ML-hybrid DFT (HSE06) predicts that the sodium lanthanum indium oxide Na₂LaInO₄ [P2/m] has an estimated lowest direct energy gap with spin–orbit effects of 3.72 eV. ML-hybrid DFT (HSE06) predicts that Ag4 Be4 Si2 Te9 [Pbam] has an estimated lowest direct energy gap with spin–orbit effects of 1.19 eV. ML-hybrid DFT (HSE06) gives Ba3 Ge1 S4 [Pm] an estimated lowest direct energy gap with spin–orbit effects of 1.73 eV. ML-hybrid DFT (HSE06) gives Ba3 Bi2 O9 Te1 [P3̄c1] an estimated lowest direct energy gap with spin–orbit effects of 2.84 eV.